Rough figures, taken from calculations and perturbed at random

## β-Ga2O3 (space group C2/m), first-neighbour pair formed by one O atom in an interstitial position and Al at a site normally held by Ga
approximate HSE06 results
transition level below conduction band (0/-2): 1.5 eV

## 4H-SiC, V_C vacancy
approximate HSE06 results
0/-1 level below the conduction band minimum: 0.64 eV

## hafnon, HfSiO4, N on O's site
approximate HSE06 results
transition level below conduction band (0/-1): 4.67 eV

## monoclinic ZrO2 (space group P21/c), chlorine replacing an oxygen atom
approximate HSE06 results
charge transition level (+1/0) below the conduction band minimum: 0.26 eV